Estimates for ideal, clean interfaces

According to surrogate r2SCAN+rVV10, Ca$_2$Si(100) [Pnma] with a SrSi$_6$N$_8$(100) [Imm2] overlayer has an interfacial work of separation of 2.07 J/m2.

At the surrogate r2SCAN+rVV10 level, Cu$_2$CdSiTe$_4$(103) [I$\bar{4}$2m] with a TiC(100) [Fm$\bar{3}$m] overlayer (remark: this method failed a lab check: work of separation) shows an interfacial work of separation of 0.85 J/m2.

According to surrogate r2SCAN+rVV10, LuPd(110) [Pm$\bar{3}$m] with an YPt$_2$(110) [Fd$\bar{3}$m] overlayer has an interfacial work of separation of 3.16 J/m2.

According to surrogate r2SCAN+rVV10, Fm-3m TaN(100) on Im-3m Ta(110) has an interfacial work of separation of 3.64 J/m2.

At the surrogate r2SCAN+rVV10 level, CuAl$_2$(110) [I4/mcm] with a LaMg$_2$(111) [Fd$\bar{3}$m] overlayer shows an interfacial work of separation of 2.28 J/m2.

At the surrogate r2SCAN+rVV10 level, Zr$_2$InN(0001) [P6$_3$/mmc] with a TiAl(101) [P4/mmm] overlayer shows an interfacial work of separation of 3.85 J/m2.

At the surrogate r2SCAN+rVV10 level, SrS(100) [Fm$\bar{3}$m] with a CaPtO$_3$(011) [Cmcm] overlayer shows an interfacial work of separation of 1.29 J/m2.

At the surrogate r2SCAN+rVV10 level, InGaAs$_2$(112) [P$\bar{4}$m2] [zincblende (110)] with a NbFeSb(110) [F$\bar{4}$3m] overlayer shows an interfacial work of separation of 2.31 J/m2.

According to surrogate r2SCAN+rVV10, BaGeF$_6$(10$\bar{1}$0) [R$\bar{3}$m] with a HfZrO$_4$(001) [P$\bar{1}$] [baddeleyite (001)] overlayer has an interfacial work of separation of 0.65 J/m2.

According to surrogate r2SCAN+rVV10, ZrN(100) [Fm$\bar{3}$m] with a WSi$_2$(110) [I4/mmm] overlayer has an interfacial work of separation of 2.5 J/m2.

At the surrogate r2SCAN+rVV10 level, Sr(001) on SrF2(110) (fluorite structure) (remark: this method failed a lab check: a work of adhesion's change between two substrates) shows an interfacial work of separation of 0.5 J/m2.

At the surrogate r2SCAN+rVV10 level, TaNi$_2$(001) [I4/mmm] with an Ir$_2$P(110) [Fm$\bar{3}$m] overlayer shows an interfacial work of separation of 4.31 J/m2.

At the surrogate r2SCAN+rVV10 level, Ca-terminated CaSnO$_3$(010) covered by Bi(0001) (remark: this method failed a lab check: a work of adhesion's change between two substrates) shows an interfacial work of separation of 0.36 J/m2.

According to surrogate r2SCAN+rVV10, MoTe$_2$(0001) [P6$_3$/mmc] with a Mg$_3$NF$_3$(100) [Pm$\bar{3}$m] overlayer has an interfacial work of separation of 0.4 J/m2.

According to surrogate r2SCAN+rVV10, NbN(10$\bar{1}$1) [P$\bar{6}$m2] with a VH$_2$(111) [Fm$\bar{3}$m] overlayer has an interfacial work of separation of 3.25 J/m2.

According to surrogate r2SCAN+rVV10, P$_2$O$_5$(100) [Pnma] with a Ta$_2$Se$_3$(10$\bar{1}$) [P2$_1$/m] overlayer (remark: this method failed a lab check: work of separation) has an interfacial work of separation of 0.25 J/m2.

According to surrogate r2SCAN+rVV10, Fd-3m YIr2(110) on Fd-3m Bi2Ru2O7(110) has an interfacial work of separation of 3.59 J/m2.

According to surrogate r2SCAN+rVV10, Pn-3m SiC2N4(111) on F-43m InSb(111)A has an interfacial work of separation of 0.96 J/m2.

At the surrogate r2SCAN+rVV10 level, Al(111) on O-ended PtCoO2(0001) (delafossite structure) (remark: this method has passed no lab check, and failed one on pairs that react) shows an interfacial work of separation of 4.56 J/m2.

According to surrogate r2SCAN+rVV10, I4/mmm BaO2(001) on F-43m TiPtGe(100) has an interfacial work of separation of 0.86 J/m2.

At the surrogate r2SCAN+rVV10 level, SrCO$_3$(100) [Pnma] with a Ta$_2$Si(112) [I4/mcm] overlayer (remark: this method failed a lab check: work of separation) shows an interfacial work of separation of 1.32 J/m2.

According to surrogate r2SCAN+rVV10, ZnSiN$_2$(100) [Pna2$_1$] with an IrGe$_4$(10$\bar{1}$0) [P3$_1$21] overlayer (remark: this method failed a lab check: work of separation) has an interfacial work of separation of 1.76 J/m2.

At the surrogate r2SCAN+rVV10 level, BeSiN$_2$(100) [Pna2$_1$] with a MgAu(110) [Pm$\bar{3}$m] overlayer (remark: this method failed a lab check: work of separation) shows an interfacial work of separation of 2.44 J/m2.

According to surrogate r2SCAN+rVV10, ZnSnP$_2$(110) [I$\bar{4}$2d] with an Ag(111) [Fm$\bar{3}$m] overlayer (remark: this method failed a lab check: work of separation) has an interfacial work of separation of 1.37 J/m2.